Machine-learning estimates, not calculations

orthorhombic dimolybdenum carbide (101) grown on orthorhombic Sr2PdO3(001) by ML-estimated r2SCAN+rVV10 (remark: this method failed a lab check: work of separation) -> W_sep 1.86 J/m^2
P63/mmc TaS2(0001) on R3m Ga3PO7(11-20) by ML-estimated r2SCAN+rVV10 (remark: this method failed a lab check: work of separation) -> W_sep 0.59 J/m^2
Fm-3m Li2S(111) on R-3c InF3(0001) by ML-estimated r2SCAN+rVV10 -> W_sep 0.88 J/m^2
tetragonal titanium aluminide (110) grown on cubic cobalt monosilicide (100) by ML-estimated r2SCAN+rVV10 -> W_sep 3.41 J/m^2